## BaPd(010) (Cmcm)/NiSb2(101) (Pnnm) interface
ML-r2SCAN+rVV10 results
ΔΦ (film relative to the substrate): -2.58 eV

## C2/m TaAs2(20-1) on Im-3m Nb(100), fit 4
ML-r2SCAN+rVV10 results
ΔΦ (film relative to the substrate): 1.50 eV

## Au(111) (Fm-3m)/ThN(100) (Fm-3m) interface
ML-r2SCAN+rVV10 results
ΔΦ (film relative to the substrate): 2.85 eV

## TaC(100) (Fm-3m)/Rh2P(110) (Fm-3m) interface
ML-r2SCAN+rVV10 results
ΔΦ (film relative to the substrate): -1.26 eV

## Sc5Ge3(10-11) (P63/mcm)/MoTe2(001) (P21/m) interface
ML-r2SCAN+rVV10 results
ΔΦ (film relative to the substrate): -1.66 eV

## TiN(100) (Fm-3m)/Ti3SiC2(10-12) (P63/mmc) interface, lattice match 3
ML-r2SCAN+rVV10 results
ΔΦ (film relative to the substrate): -1.53 eV

## P4/mbm YB4(100) on P63/mmc Er(10-11), fit 4
ML-r2SCAN+rVV10 results
ΔΦ (film relative to the substrate): 0.56 eV

## NdPt2(100) (Fd-3m)/V3Si(100) (Pm-3n) interface
ML-r2SCAN+rVV10 results
ΔΦ (film relative to the substrate): 0.23 eV

## Ta2Si(101) (I4/mcm)/LaPt2(111) (Fd-3m) interface
ML-r2SCAN+rVV10 results
ΔΦ (film relative to the substrate): 0.24 eV

## V(110) (Im-3m)/MnPt(001) (P4/mmm) interface
ML-r2SCAN+rVV10 results
ΔΦ (film relative to the substrate): 0.14 eV

## P63/mmc PtSn(10-10) on Fm-3m Au(100)
ML-r2SCAN+rVV10 results
ΔΦ (film relative to the substrate): -0.66 eV

## Ni(111) (Fm-3m)/Zr3O(10-11) (R-3c) interface
ML-r2SCAN+rVV10 results
ΔΦ (film relative to the substrate): 1.78 eV

## R-3c LaCuO3(01-12) on Fm-3m Ir(100)
ML-r2SCAN+rVV10 results
ΔΦ (film relative to the substrate): 0.40 eV

## NbAs2(001) (C2/m)/Al(100) (Fm-3m) interface
ML-r2SCAN+rVV10 results
ΔΦ (film relative to the substrate): -0.26 eV

## LaS(100) (Fm-3m)/Nb3B4(001) (Immm) interface
ML-r2SCAN+rVV10 results
ΔΦ (film relative to the substrate): -2.12 eV

## NbAu2(11-20) (P6/mmm)/Cr3Si(100) (Pm-3n) interface
ML-r2SCAN+rVV10 results
ΔΦ (film relative to the substrate): 0.85 eV

## CuAl2(211) (I4/mcm)/Pt2Ge3(100) (Pnma) interface
ML-r2SCAN+rVV10 results
ΔΦ (film relative to the substrate): -0.28 eV

## AuSn4(010) (Ccce)/Mn2Au(103) (I4/mmm) interface
ML-r2SCAN+rVV10 results
ΔΦ (film relative to the substrate): -0.32 eV

## TaSb2(20-1) (C2/m)/NiSi(001) (Pnma) interface
ML-r2SCAN+rVV10 results
ΔΦ (film relative to the substrate): 0.29 eV

## LaRh(010) (Cmcm)/SrNbO3(010) (Pnma) interface
ML-r2SCAN+rVV10 results
ΔΦ (film relative to the substrate): 0.65 eV

## Im-3m W(100) on Fm-3m TaN(100)
ML-r2SCAN+rVV10 results
ΔΦ (film relative to the substrate): 1.26 eV

## HfN(100) (Fm-3m)/CuAl2(101) (I4/mcm) interface
ML-r2SCAN+rVV10 results
ΔΦ (film relative to the substrate): -2.50 eV

## WC(10-10) (P-6m2)/ScPd3(110) (Pm-3m) interface
ML-r2SCAN+rVV10 results
ΔΦ (film relative to the substrate): 1.15 eV

## Mo5Si3(101) (I4/mcm)/Cu(111) (Fm-3m) interface
ML-r2SCAN+rVV10 results
ΔΦ (film relative to the substrate): -0.46 eV